Predictions of a model fitted to DFT for real and hypothetical materials (not first-principles results)

When silicon at the gallium position in Ga₂Te₃ (digallium tritelluride) [Pbcn] (in the growth limit that most favours this defect) is calculated with ML-r2SCAN with HSE06 band edges (remark: further charges may be stable), the formation energy with Fermi level at valence band top (charge +1) is 0.1 eV.

We ran ML-r2SCAN+U on MnFeF₅ [C2/c] and found that its predicted gap slope with log volume is 3.2 eV.

When SrCu(CO₃)F₂ [Pbcm] is calculated with ML-r²SCAN, the gap slope with pressure is -12 meV/GPa.

When AlNbO₄ (aluminium niobate) [C2/m] (T = 300 K) is calculated with ML-r²SCAN, the lattice thermal conductivity in 100 nm grains is 9 W/(m K).